ML-r2SCAN+D3 predicts that Ge₁₄Te₅₄Se₃₂ glass (at.%) (remark: a learned potential made the glass) has a formation energy of 0.01 eV per atom.
ML-DFT (r2SCAN) predicts that (Y₂O₃)₀.₄₇₈(Al₂O₃)₀.₂₆₁(TiO₂)₀.₂₆₁ glass (remark: a learned potential made the glass) has a formation energy of -3.45 eV per atom.
ML-r2SCAN+D3 predicts that As₁₃Te₃₁Se₅₆ glass (at.%) (remark: a learned potential made the glass) has a formation energy of 0.07 eV per atom.
ML-DFT (r2SCAN) predicts that (TeO₂)₀.₈₈₂(Al₂O₃)₀.₀₇₅(TiO₂)₀.₀₄₃ glass (remark: a learned potential made the glass) has a formation energy of -1.70 eV per atom.
ML-DFT (r2SCAN) predicts that (MgO)₀.₆₃₈(SiO₂)₀.₂₈₁(Sc₂O₃)₀.₀₈₁ glass (remark: a learned potential made the glass) has a formation energy of -3.03 eV per atom.
ML-DFT (r2SCAN) gives Si₀.₄₈La₀.₄Y₀.₁₂O₀.₈₇N₀.₅₈ glass (remark: a learned potential made the glass) a formation energy of -2.58 eV per atom.
ML-r2SCAN+D3 gives As₅₆Sb₁₄S₃₀ glass (at.%) (remark: a learned potential made the glass) a formation energy of 0.03 eV per atom.
ML-r2SCAN+D3 gives As₂₂Se₄₃S₃₅ glass (at.%) (remark: a learned potential made the glass) a formation energy of 0.03 eV per atom.
ML-r2SCAN+D3 gives Ge₂₇Si₁₅Sb₃Te₂₇Se₂₈ glass (at.%) (remark: a learned potential made the glass) a formation energy of -0.08 eV per atom.
ML-r2SCAN+D3 gives amorphous As40S50Sb10 (remark: a learned potential made the glass) a formation energy of -0.07 eV per atom.
ML-DFT (r2SCAN) predicts that amorphous Al69As19Y12 oxide (remark: a learned potential made the glass) has a formation energy of -2.99 eV per atom.
ML-DFT (r2SCAN) gives (La₂O₃)₀.₈₆₉(MgO)₀.₁₃₁ glass (remark: a learned potential made the glass) a formation energy of -3.24 eV per atom.
ML-DFT (r2SCAN) predicts that (La₂O₃)₀.₃₉₁(TeO₂)₀.₃₄₄(Ta₂O₅)₀.₁₇₂(TiO₂)₀.₀₉₄ glass (remark: a learned potential made the glass) has a formation energy of -2.94 eV per atom.
ML-DFT (r2SCAN) gives Ga₂O₃ glass (remark: a learned potential made the glass) a formation energy of -2.23 eV per atom.
ML-r2SCAN+D3 gives Ga₁₇Si₁₈Te₁₁S₅₄ glass (at.%) (remark: a learned potential made the glass) a formation energy of -0.55 eV per atom.
ML-DFT (r2SCAN) gives amorphous La62Ti21Sb17 oxide (remark: a learned potential made the glass) a formation energy of -3.19 eV per atom.
ML-r2SCAN+D3 gives Si₂₆Sb₁₀S₆₄ glass (at.%) (remark: a learned potential made the glass) a formation energy of -0.53 eV per atom.
ML-DFT (r2SCAN) gives (GeO₂)₀.₇₂₆(Sc₂O₃)₀.₂₇₄ glass (remark: a learned potential made the glass) a formation energy of -2.68 eV per atom.
ML-DFT (r2SCAN) gives (SiO₂)₀.₈₀₂(Sc₂O₃)₀.₁₆₂(Ta₂O₅)₀.₀₃₆ glass (remark: a learned potential made the glass) a formation energy of -3.09 eV per atom.
ML-DFT (r2SCAN) predicts that (Al₂O₃)₀.₂₉₉(Ta₂O₅)₀.₁₉₄(MgO)₀.₃₇₃(SiO₂)₀.₁₃₄ glass (remark: a learned potential made the glass) has a formation energy of -3.02 eV per atom.
ML-r2SCAN+D3 gives Al₁₀Ge₂₅Se₅₇S₈ glass (at.%) (remark: a learned potential made the glass) a formation energy of -0.35 eV per atom.
ML-DFT (r2SCAN) gives amorphous Si55Sc45 oxynitride with 19% N (remark: a learned potential made the glass) a formation energy of -2.85 eV per atom.
ML-r2SCAN+D3 predicts that Ge₂₇Sb₁₁S₆₂ glass (at.%) (remark: a learned potential made the glass) has a formation energy of -0.25 eV per atom.
ML-DFT (r2SCAN) gives Si₀.₆₉Mg₀.₂₈La₀.₀₃O₁.₀₉₇N₀.₄₀₆ glass (remark: a learned potential made the glass) a formation energy of -2.39 eV per atom.
ML-DFT (r2SCAN) gives amorphous La84Si16 oxide (remark: a learned potential made the glass) a formation energy of -3.46 eV per atom.
ML-r2SCAN+D3 predicts that Ge₁₈Se₅₅S₂₇ glass (at.%) (remark: a learned potential made the glass) has a formation energy of -0.08 eV per atom.
ML-DFT (r2SCAN) gives (SiO₂)₀.₇₂(MgO)₀.₂₃(TiO₂)₀.₀₅ glass (remark: a learned potential made the glass) a formation energy of -2.92 eV per atom.
ML-DFT (r2SCAN) predicts that Si₀.₇₃Y₀.₂₇O₁.₀₃₂N₀.₅₅₆ glass (remark: a learned potential made the glass) has a formation energy of -2.43 eV per atom.
ML-r2SCAN+D3 predicts that amorphous As36Si8Ge4Se52 (remark: a learned potential made the glass) has a formation energy of -0.11 eV per atom.
ML-DFT (r2SCAN) predicts that (SiO₂)₀.₉₃₆(Y₂O₃)₀.₀₃₂(Sc₂O₃)₀.₀₃₂ glass (remark: a learned potential made the glass) has a formation energy of -2.99 eV per atom.
ML-DFT (r2SCAN) gives amorphous Sc48Si46Y6 oxide (remark: a learned potential made the glass) a formation energy of -3.31 eV per atom.
ML-DFT (r2SCAN) predicts that amorphous Al42Si31Ta15Y12 oxide (remark: a learned potential made the glass) has a formation energy of -3.11 eV per atom.